Ba(OH)Br·2H2O [P4/nmm] | ML-r2SCAN meta-GGA (remark: without LO-TO splitting) | highest-frequency Γ mode without LO–TO splitting 3730 cm-1
Cl3 F1 Zr1 [C2/m] | ML-r2SCAN+rVV10 | m$_{h}$ 3.4 m_e